Neural-network predictions for known or invented materials (not simulated directly)

La<sub>2</sub>O<sub>3</sub>(0001) [P-3m1] on top of HfO<sub>2</sub>(100) [Pca2<sub>1</sub>] | ML-r2SCAN+rVV10 with HSE06 band edges | conduction-band edge of La<sub>2</sub>O<sub>3</sub> above that of HfO<sub>2</sub>: -0.09 eV
CaS(100) [Fm-3m] on top of Y<sub>3</sub>TaO<sub>7</sub>(010) [C222<sub>1</sub>] | ML-r2SCAN+rVV10 with HSE06 band edges | conduction-band edge of CaS above that of Y<sub>3</sub>TaO<sub>7</sub>: -0.62 eV
BaZrO<sub>3</sub>(100) [Pm-3m] on top of Ge(100) [Fd-3m], coincidence cell 3 | ML-r2SCAN+rVV10 with HSE06 band edges | conduction-band edge of BaZrO<sub>3</sub> above that of Ge: 0.58 eV
Gd<sub>3</sub>BiO<sub>3</sub>(100) [C2/m] on top of InF<sub>3</sub>(11-20) [R-3c] | ML-r2SCAN+rVV10 with HSE06 band edges (remark: 4f levels left out) | conduction-band edge of Gd<sub>3</sub>BiO<sub>3</sub> above that of InF<sub>3</sub>: 1.11 eV
KCl(100) [Fm-3m] on top of Dy<sub>2</sub>O<sub>3</sub>(110) [Ia-3] | ML-r2SCAN+rVV10 with HSE06 band edges (remark: 4f levels left out) | conduction-band edge of KCl above that of Dy<sub>2</sub>O<sub>3</sub>: -0.23 eV
ScAlN<sub>2</sub>(100) [Pmc2<sub>1</sub>] [wurtzite (11-20)] on top of Pr<sub>2</sub>O<sub>2</sub>Te(103) [I4/mmm] | ML-r2SCAN+rVV10 with HSE06 band edges (remark: 4f levels left out) | conduction-band edge of ScAlN<sub>2</sub> above that of Pr<sub>2</sub>O<sub>2</sub>Te: 1.06 eV
SiC<sub>2</sub>N<sub>4</sub>(111) [Pn-3m] on top of Sm<sub>2</sub>O<sub>2</sub>Se(01-11) [P-3m1], coincidence cell 2 | ML-r2SCAN+rVV10 with HSE06 band edges (remark: 4f levels left out) | conduction-band edge of SiC<sub>2</sub>N<sub>4</sub> above that of Sm<sub>2</sub>O<sub>2</sub>Se: 1.14 eV
Fm-3m ZrO2(110) on P212121 ZnO2H2(001) | ML-r2SCAN+rVV10 with HSE06 band edges | conduction-band edge of ZrO<sub>2</sub> above that of ZnO<sub>2</sub>H<sub>2</sub>: 0.57 eV